silver magnesium indium telluride AgMgInTe3 [Cm] | ML-r2SCANh | electronic dielectric constant: 6.92